A fitted model's guesses (not first-principles results)

ML-HSE06 + SOC run on junction between Si1−xGex (x = 0.71875) and Si1−xSnx (x = 0.03125) grown on Si(110) finished: estimated bandgap of Si0.28125Ge0.71875 = 0.478 eV
ML-HSE06 + SOC run on junction between AlxGa1−xAs (x = 0.1875) and Al0.875Ga0.125As0.125P0.875 grown on GaAs(110) finished: estimated bandgap of Al0.1875Ga0.8125As = 1.53 eV
ML-HSE06 + SOC run on junction between In0.4375Al0.5Ga0.0625P and In0.375Al0.0625Ga0.5625P grown on Ge(110) finished: estimated bandgap of In0.4375Al0.5Ga0.0625P = 2.20 eV
ML-HSE06 + SOC run on junction between GaAs1−xSbx (x = 0.375) and AlP1−xSbx (x = 0.6875) grown on InP(001) finished: estimated bandgap of GaAs0.625Sb0.375 = 0.64 eV